Surrogate-model predictions for real and hypothetical materials (not simulated directly).

formula; symmetry; theory; remark; result
amorphous La0.47Si0.32Ti0.14Y0.07Ox; -; ML-r²SCAN with HSE06's shift; "a learned potential made the glass; this method failed a lab check"; estimated optical gap E_opt from Tauc extrapolation 4.8 eV
HNb3Cl8; Cmce; ML-r2SCAN; -; effective mass of holes 6 m₀
Cd11Hg6PbSe6O12; P1; ML-r²SCAN+rVV10; -; estimated band gap 0.2 eV
amorphous Ge39Te45Se16; -; ML-r²SCAN with HSE06's shift; "a learned potential made the glass; this method failed a lab check"; estimated optical gap E_opt from Tauc extrapolation 0.6 eV
amorphous Ga–As–S (7 at.% Ga, 8 at.% As and 85 at.% S); -; ML-r²SCAN+D3; a learned potential made the glass; formation energy -0.1 eV atom⁻¹
CaTiB2O6; R-3; ML-r2SCAN; -; static dielectric constant 14
Ag2Sr2SeSBr2; R3m; ML-r²SCAN+rVV10; -; formation energy -1.5 eV atom⁻¹
GdBi15O16(SeO3)8; P1; ML-HSE06; -; estimated band gap 3.8 eV